Estimated by a model fitted to DFT

Pnnm PtO2(100) on Fm-3m BaSe(100) | ML-predicted r²SCAN+rVV10 | work of separation: 1.42 J/m²
Nb5Se4 (110) covered by Ti3Ge (110) | ML-predicted r²SCAN+rVV10 | work of separation: 1.98 J/m²
Pmn21 Cu2CdGeS4(010) on Cmcm CaPtO3(010) | ML-predicted r²SCAN+rVV10 | work of separation: 0.87 J/m²
InPS4 (100) covered by ScPO4 (110) | ML-predicted r²SCAN+rVV10 | work of separation: 0.29 J/m²
Mg (10-10) covered by Ti8C5 (01-15) | ML-predicted r²SCAN+rVV10 | work of separation: 2.49 J/m²
monoclinic ZrO2 (110) covered by rhombohedral BaTiO3 (11-20) | ML-predicted r²SCAN+rVV10 | work of separation: 1.42 J/m²
Pnma Ni2Ge(001) on P63/mmc Ti(0001) | ML-predicted r²SCAN+rVV10 | work of separation: 4.98 J/m²
Fm-3m Cs2ZrCl6(100) on P43212 ZnP2(001) | ML-predicted r²SCAN+rVV10 | work of separation: 0.21 J/m²
Lu2WO6 (001) covered by Si (110) | ML-predicted r²SCAN+rVV10 | work of separation: 1.9 J/m²
InGaO3 (11-20) covered by FeSe2 (101) | ML-predicted r²SCAN+rVV10 | work of separation: 0.86 J/m²
P63/mmc V2AlC(0001) on P63/mmc Sr(10-11) | ML-predicted r²SCAN+rVV10 | work of separation: 1.99 J/m²
ScSe (100) covered by Hf3Te2 (001) | ML-predicted r²SCAN+rVV10 | work of separation: 0.71 J/m²
P6/mmm La10Si8O3(10-10) on Pm-3m Sc3InN(100) | ML-predicted r²SCAN+rVV10 | work of separation: 2.37 J/m²
Rb2PtCl6 (111) covered by WSe2 (0001) | ML-predicted r²SCAN+rVV10 | work of separation: 0.26 J/m²
P-3m1 PtSe2(0001) on P21/m Ir4Si5(100) | ML-predicted r²SCAN+rVV10 | work of separation: 1.08 J/m²
VN (100) covered by SrNbO3 (010) | ML-predicted r²SCAN+rVV10 | work of separation: 2.89 J/m²